Formula	Symmetry	Method	Predicted band gap [eV]
Ca10Ti3Nb2Sn3N18	No. 12	ML-evGW0	1.88
CePaCd2Br12	No. 152	ML-HSE06 hybrid DFT	3.36
Ti8Bi2Sb	No. 12	ML-HSE06 hybrid DFT	0.00
Zn3B4O9	No. 35	ML-HSE06 hybrid DFT	5.63
Cs7RbS28O4	No. 57	ML-HSE06 hybrid DFT	3.07
C16F14P2O3V2	No. 2	ML-HSE06 hybrid DFT	3.00
Zn3Si2PbN6	No. 31	ML-DD-RSH-CAM with spin-orbit coupling	2.48
TiZr2SnO8	No. 3	ML-HSE06 hybrid DFT	4.67
Pd3Sb2S8	No. 164	ML-HSE06 hybrid DFT	1.83
Sc2SiSe5	No. 44	ML-HSE06 hybrid DFT	1.55
Tl2MgSnSe4	I-42m	ML-HSE06 hybrid DFT	1.21
Ba2CoScO6	No. 12	ML-HSE06 hybrid DFT	1.13
C26H46Si2	No. 2	ML-HSE06 hybrid DFT	4.33
SrSc2TiS6	No. 63	ML-HSE06 hybrid DFT	1.68
Cs2NaCuCl6	Fm-3m	ML-HSE06 hybrid DFT	1.50
Nb2Al3GaBi6O20	No. 63	ML-HSE06 hybrid DFT	3.31
LaCo6Ge4	No. 187	ML-HSE06 hybrid DFT	0.00
Zr3O4H4	P21/m	ML-HSE06 hybrid DFT	0.88
MgZnW2N4	No. 164	ML-HSE06 hybrid DFT	1.12
AlW2O6	No. 71	ML-HSE06 hybrid DFT	0.50
ZnP5	P-1	ML-DD-RSH-CAM with spin-orbit coupling	1.25
Si4Ge2H6O9	P321	ML-HSE06 hybrid DFT	6.90
Tl2NaSbBr6	Fm-3m	ML-HSE06 hybrid DFT	3.02
Bi2AlS4Cl	No. 12	ML-HSE06 hybrid DFT	2.49
Mg3BiAs2P	R3	ML-HSE06 hybrid DFT	1.38
Sr6Li8AlGe7N17	No. 8	ML-DD-r²SCANH with spin-orbit coupling	4.31
Ba2YAuO6	No. 225	ML-HSE06 hybrid DFT	3.38
Sr10HfCu2Sn2Se9S6	No. 5	ML-HSE06+D3	1.98
CsNb(PO4)2	No. 12	ML-HSE06 hybrid DFT	4.26
BePdW2O8	No. 84	ML-GW (G0W0@HSE06)	4.90
RbCu2TaTe4	No. 143	ML-HSE06 hybrid DFT	1.77
CsTaWN4	No. 164	ML-HSE06 hybrid DFT	2.57